Values estimated by a neural network (not calculations):

Calculations on interstitial hydrogen in cinnabar HgTe with an ML model of the study of a defect (r2SCAN, against HSE06's band edges) (remark: further charges may be stable) yield a defect formation energy at mid-gap under the most favorable growth conditions of 1.4 eV.

With ML-DFT (r2SCAN), we obtain for BaMgCo26SnAu6 (P3m1, trigonal) a predicted VBM–CBM gap of 0.0 eV.

With ML-r2SCAN+rVV10 with HSE06 band edges, we obtain for Co(0001) in contact with LaGaO3(120) an electron Schottky barrier of 2.4 eV.

With ML-r2SCAN+rVV10, we obtain for As14Ge7Se47Te32 glass (remark: a learned potential made the glass) a formation energy per atom (E_form) of 0.0 eV/atom.

With ML-r2SCAN+rVV10 with HSE06 band edges, we obtain for interstitial Si in V2O5 (C2/m) (remark: further charges may be stable) a (+1/0) donor level above the valence band of 3.0 eV.

With an ML model of a dielectric-dependent hybrid with spin–orbit coupling, we obtain for BiAlO3/KTa0.5Nb0.5O3 on K0.5Ag0.5TaO3(001) (remark: this method failed a lab check) a conduction band offset of KTa0.5Nb0.5O3 with respect to BiAlO3 of 0.1 eV.

With ML-DFT (r2SCAN), we obtain for ScMgZnAl (P-3m1, trigonal) a predicted VBM–CBM gap of 0.0 eV.

With ML-r2SCAN with HSE06 band edges, we obtain for interstitial hydrogen in Sc3Ga5O12 (Ia-3d, cubic) (in the growth that favours it most) (remark: further charges may be stable) a formation energy ΔE_f with the Fermi level at the center of the bandgap of 0.8 eV.

Calculations on Co2FeGa(100)/monoclinic ZrO2(11-1) with ML-r2SCAN+rVV10 (remark: this method failed a lab check) yield a W_sep of 1.8 J/m².

With ML-r2SCAN+rVV10, we obtain for KLaO2(10-14)/Ru7B3(10-10), fit 2 (remark: this method failed a lab check) a W_sep of 1.8 J/m².

Calculations on Mn3F8 (Cc, monoclinic) with ML-r2SCAN+U yield a compression modulus of 29 GPa.

Calculations on Tl(0001) in contact with LaOBr(001) with ML-r2SCAN+rVV10 with HSE06 band edges yield an electron Schottky barrier of 1.0 eV.

With ML-r2SCAN+rVV10, we obtain for an isolated Cu solute atom in As (R-3m, rhombohedral) a solution energy relative to the elemental solute of 0.9 eV.

With ML-DFT (r2SCAN), we obtain for the Y2MgZn2(211) surface (P4/mbm, tetragonal) a vacuum work function of 3.5 eV.

With ML-hybrid DFT (HSE06), we obtain for ordered Al1.2Ga0.8Te5 (P1, triclinic) a predicted VBM–CBM gap of 1.4 eV.

With ML-hybrid DFT (HSE06), we obtain for a silver antisite on the bismuth site in Ag2BiSbSe2S2 (Pna21, orthorhombic) (remark: further charges may be stable) a (0/−1) acceptor level above the valence band of 0.1 eV.

Calculations on a manganese substitutional on bismuth in Bi2Mo3O12 (P21/c, monoclinic) (in the growth that favours it most) with ML-r2SCAN with HSE06 band edges (remark: further charges may be stable) yield a formation energy ΔE_f with the Fermi level at the center of the bandgap of 1.5 eV.

Calculations on C10H8N2S (P-1, triclinic) with ML-hybrid DFT (HSE06) yield an optical permittivity ε_opt of 3.2.

With ML-DFT (r2SCAN), we obtain for the MgY/6H-SiC(0001) interface an interface energy of 1.0 J/m².

With ML-hybrid DFT (HSE06), we obtain for SrNdCrGeO6 (F-43m, cubic) (remark: 4f levels left out) a predicted VBM–CBM gap of 3.8 eV.

Calculations on Al2O3-La2O3-SiO2-Ta2O5 glass (27.6 mol% La2O3, 27.6 mol% SiO2 and 12.9 mol% Ta2O5, balance Al2O3) with ML-hybrid DFT (HSE06) (remark: a learned potential made the glass) yield a predicted E_g including tail states of 5.4 eV.

With ML-r2SCAN+rVV10 with HSE06 band edges, we obtain for a CuInS2(101)/ScN(100) heterostructure a valence band offset of CuInS2 with respect to ScN of -0.5 eV.

With ML-r2SCAN with HSE06's shift, we obtain for SiO2-HfO2-Ta2O5 glass (36.3 mol% HfO2 and 17 mol% Ta2O5, balance SiO2) (remark: a learned potential made the glass; this method failed a lab check) a predicted Tauc band gap of 5.2 eV.

Calculations on the β-Al0.5In0.25Ga1.25O3/β-Fe2O3 heterojunction, pseudomorphic on β-Ga2O3(−201) with an ML model of a dielectric-dependent hybrid with spin–orbit coupling (remark: this method failed a lab check) yield a valence band offset of β-Al0.5In0.25Ga1.25O3 with respect to β-Fe2O3 of -0.1 eV.

Calculations on Sr3Li3Sc2UTiS12 (C2/m, monoclinic) (at 300 K) with ML-r2SCAN+rVV10 yield a monoisotopic lattice thermal conductivity of 2.2 W/m·K.

Calculations on the In0.9375Al0.0625As0.875Sb0.125/In0.25Al0.75As0.5625Sb0.4375 heterojunction, pseudomorphic on GaSb(001) with ML-HSE06 with spin–orbit coupling (remark: this method failed a lab check) yield a conduction band offset of In0.25Al0.75As0.5625Sb0.4375 with respect to In0.9375Al0.0625As0.875Sb0.125 of 1.0 eV.

With ML-DFT (r2SCAN), we obtain for largely disordered Co3Ni on an a-HfO2 substrate (remark: a learned potential made the glass) a work of adhesion W_ad for rigid separation of 1.9 J/m².

Calculations on R-3m La2GeI2(0001) on Fm-3m Ir(110), fit 4 with ML-r2SCAN+rVV10 (remark: this method failed a lab check) yield a W_sep of 1.1 J/m².

Calculations on the Zr3InC(111) surface (Pm-3m, cubic) with ML-r2SCAN+rVV10 yield a vacuum work function of 4.4 eV.

With ML-DFT (r2SCAN), we obtain for Sr11ZrC24 (C2/m, monoclinic) an electronic contribution to the dielectric constant from r2SCAN of 5.0.

Calculations on Ti3NbGaPt (P63/mcm, hexagonal) with ML-DFT (r2SCAN) yield a predicted VBM–CBM gap of 0.0 eV.

With an ML model of a dielectric-dependent hybrid with spin–orbit coupling, we obtain for the BaSnO3/PbTiO3 heterojunction, pseudomorphic on K0.5Ag0.5Ta0.5Nb0.5O3(001) (remark: this method failed a lab check) a valence band offset of BaSnO3 with respect to PbTiO3 of -1.7 eV.